In place of calculations or measurements, all entries below give a machine-learned model's estimate of what the named method would yield. Some random noise has been added.

In ML-estimated HSE, the E_bind for neutral pair from neutral constituents (positive = bound) associated with the S_{i}–O_{Ge} pair in germanium is about 2.2 eV.
Applied to Li at an interstitial site at the interface of Si(100) with an overlayer of CuS2 (relaxed from COD 9000742) (remark: an idealized interface), ML-estimated r²SCAN gives the interfacial segregation energy as -1.5 eV.
In this work, the impurity-modified work of separation for an interface holding 1/3 ML of S between Rh(111) and Si-terminated La2SiO5(010) (X1 oxyorthosilicate type) (remark: this method failed a lab check: a work of adhesion's change between two substrates) at the ML-estimated r2SCAN+rVV10 level is 0.6 J m-2.
In this work, the impurity-modified work of separation for NiAl(110)/Al-terminated Ti2AlC(0001) (211 MAX type) with 0.19 ML of H between film and substrate (remark: not checked against measurements) at the ML-estimated r²SCAN level is 2.1 J m-2.
Question: For Au(111) on Mo-terminated MoB2(0001) (rhombohedral MoB2 type) with S at a coverage of 0.43 ML trapped beneath the film (remark: this method has passed no lab check, and failed one on pairs that react), what is the separation energy per unit area (after relaxation, impurity kept on the side that minimizes the energy) in ML-estimated r2SCAN+rVV10? Answer: 0.9 J m-2.
As for Bi(0001) on LaScO3(010) (orthorhombic perovskite type) with 1.3e15 atoms/cm² of O between them (remark: not checked against measurements), the work of separation after relaxation with ML-estimated r²SCAN comes out at about 1.11 J m-2.
What does ML-estimated HSE give for the E_bind (energy released on pairing) for neutral defects of S_i–Na_i in MgO (magnesium monoxide) (Fm-3m)? 4.4 eV.
The binding energy (positive if they attract) (between neutral defects) that ML-estimated HSE assigns to a Ni–P defect pair (Ni_i–P_Si) in zinc-blende Si0.5Ge0.5 (chemically ordered alloy) is 0.52 eV.
The ML-estimated r²SCAN result for the relaxed work of adhesion of an overlayer of Ta(110) on YAlO3(100) (orthorhombic perovskite type) with a sheet density of 2.6e14 F atoms per cm² at the buried interface (remark: not checked against measurements) is 1.8 J m-2.
Evaluating the binding energy (positive if they attract) (between neutral defects) for Au on Ge's site next to interstitial Li in zinc-blende SiGe (F-43m, an ordered alloy) with ML-estimated HSE gives 1.35 eV.
The table lists the ML-estimated r²SCAN interfacial segregation energy (energy at the preferred interface site, taking the semiconductor interior as zero) for a single Sn atom replacing Ge at the plane of contact between In (body-centred tetragonal) and Ge(110) (remark: an idealized interface) as about -0.1 eV.
This section concerns Ag_i–Cl_i in Ge, whose binding energy (neutral pair from neutral constituents, isolated defects minus complex) in ML-estimated HSE is 1.3 eV.
What does ML-estimated HSE give for the total cluster binding energy of a cluster of one Be and two In substituted next to a vacancy in diamond-cubic Ge (No. 227) (remark: all defects neutral)? 2.4 eV.
